Estimates, from a fitted model

For each compound: ML-estimated total thermal conductivity [W/(m K)]; ML-estimated volume per atom [Å³]; ML-estimated temperature of fusion [K]; ML-estimated formation energy [eV/atom]
RbAg9Te5 0.20, 25.3, 1090, -0.24
MnNdSO 2.7, 17.46, 1914, -2.36
Tl0.75K0.25AgSe 0.27, 25.5, 938, -0.37
Zr0.97Ti0.03O2 5.4, 11.40, 2630, -3.78
PbBiBaS3F 0.71, 25.3, 1167, -1.45
Bi1.2Sb0.8SeO5 1.5, 14.75, 1151, -1.26
ZnGa1.982Cr0.018O4 9, 10.41, 2021, -2.18
CoCd2Cr3Se8 1.8, 21.9, 1316, -0.65